These calculated values have been blurred a little, so none is exact

Q: What does approximate HSE06 give for the Sn_Si-F_i complex in diamond cubic Si (Fd-3m)?
A: The binding energy (positive if they attract) (Sn_Si(0) + F_i(-1) → Sn_Si–F_i(-1)) is -0.01 eV.

Q: What does approximate HSE06 give for N at a site normally held by O paired with Ti occupying one Hf site at nearest-neighbour distance in HfSiO4 (I41/amd)?
A: The binding energy of the +2 complex is 0.78 eV.

Task: estimate the approximate HSE06 result for Cl on O's site next to a vacancy of O in sapphire (Al2O3).
Answer: E_C − ε(+2/+1) 4.94 eV

Q: What does approximate HSE06 give for Mg on Si's site next to Mg on Si's site in 4H-SiC (remark: Mg_Si–Mg_Si can rearrange into a lower defect)?
A: The pair binding energy for a Fermi level at mid-gap is -1.32 eV.

Task: estimate the approximate HSE06 result for interstitial F next to a H_i interstitial in monoclinic HfO2 (P21/c) (remark: F_i–H_i can rearrange into a lower defect; F_i can rearrange into a lower defect).
Answer: complex binding energy with E_F at the conduction band's bottom 0.18 eV

Q: What does approximate HSE06 give for substitutional P on the C site in the first coordination shell of a single O atom replacing C in cubic diamond (C)?
A: The +1/0 level below the conduction band minimum is 3.18 eV.

Task: estimate the approximate HSE06 result for La on Zr's site next to N on O's site in HfZrO4 (Pc) (an ordered alloy) (remark: the host may rearrange around La_Zr–N_O(+6); La_Zr–N_O(+6) may not be converged; the host may rearrange around La_Zr(+1); the host may rearrange around N_O(+5); N_O(+5) may not be converged).
Answer: binding energy (positive if they attract) (La_Zr(+1) + N_O(+5) → La_Zr–N_O(+6)) 1.29 eV

Task: estimate the approximate HSE06 result for the C_Si-O_N complex in β-Si3N4 (remark: the host may rearrange around O_N(0)).
Answer: binding energy of the neutral pair 2.75 eV

Task: estimate the approximate HSE06 result for B at a site normally held by Si immediately neighbouring N substituting for O in α-quartz SiO2 (P3221).
Answer: position of the -1/-2 level above the VBM 6.53 eV

Task: estimate the approximate HSE06 result for substitutional Y on the Zr site next to one Nb atom in place of a host Zr atom in monoclinic ZrO2 (P21/c).
Answer: complex binding energy for total charge -1 -0.12 eV

Q: What does approximate HSE06 give for the nearest-neighbour pair of the F-on-O substitution and the Ag-on-Zn substitution in wurtzite ZnO?
A: The energy of the +1/0 transition below the conduction band bottom is 1.74 eV.

Task: estimate the approximate HSE06 result for B on Al's site next to Sc on Al's site in wurtzite AlN (P63mc).
Answer: neutral-state association energy 0.59 eV

Task: estimate the approximate HSE06 result for the Li_Ga-V_O complex in β-Ga2O3.
Answer: binding energy of the pair in charge state 0 2.64 eV

Task: estimate the approximate HSE06 result for a carbon atom occupying an oxygen site paired with nitrogen in place of one oxygen atom in bixbyite In2O3.
Answer: binding energy with pair and constituents neutral 3.38 eV

Task: estimate the approximate r2SCAN result for vacancy-mediated Ge_Ru (V_Ru partner) in hcp Ru.
Answer: rate-limiting migration barrier (in all three dimensions) 2.01 eV

Q: What does approximate HSE06 give for the Sn_In-Zn_In complex in zinc-blende InP?
A: The neutral-state association energy is 1.61 eV.

Task: estimate the approximate HSE06 result for a nearest-neighbor pair of an O_As substitution and beryllium replacing an aluminum atom in zinc-blende AlAs.
Answer: binding energy (positive if they attract) (Fermi level at the conduction band's bottom) -0.19 eV

Task: estimate the approximate HSE06 result for the C interstitial in the +4 charge state in Y2O3 (bixbyite).
Answer: migration energy (in all three dimensions) 2.2 eV

Task: estimate the approximate HSE06 result for the 1NN complex of a single Y atom replacing Ca with Y occupying one Ca site in fluorite CaF2 (remark: the host may rearrange around Y_Ca–Y_Ca(-1); the host may rearrange around Y_Ca(-1)).
Answer: binding energy for Y_Ca(-1) + Y_Ca(0) → Y_Ca–Y_Ca(-1) 1.11 eV

Q: What does approximate HSE06 give for Mn on Ga's site next to P on N's site in wurtzite GaN (P63mc)?
A: The energy of the +1/0 transition below the conduction band bottom is 2.42 eV.

Task: estimate the approximate HSE06 result for a single Cl atom replacing S paired with Ti substituting for Mo at nearest-neighbour distance in molybdenite (MoS2) (P63/mmc).
Answer: equilibrium binding energy at the conduction band's bottom 0.93 eV

Q: What does approximate HSE06 give for a complex of an Al_Zn substitution and a H_i interstitial in sphalerite ZnTe?
A: The energy gain upon Al_Zn(+1) + H_i(-1) → Al_Zn–H_i(0) is 1.31 eV.

Task: estimate the approximate HSE06 result for Si occupying one As site and one Ga atom in place of a host As atom side by side in zinc-blende GaAs.
Answer: binding energy (positive if they attract) (Ga_As(+1) + Si_As(-1) → Ga_As–Si_As(0)) 0.12 eV

Task: estimate the approximate HSE06 result for the H_i defect with La on the Sr sublattice as its nearest neighbour in tetragonal SrTiO3 (remark: sensitive to the host's soft mode; the perfect host can distort, which the reference lacks).
Answer: neutral binding energy -0.1 eV